Surrogate-model predictions

Q: What does ML-predicted HSE06 give for P replacing an O atom beside As substituting for Hf in monoclinic HfO2 [P21/c] (remark: shallow levels aren't counted)?
A: The position of the 0/-2 level above the VBM is 3.89 eV.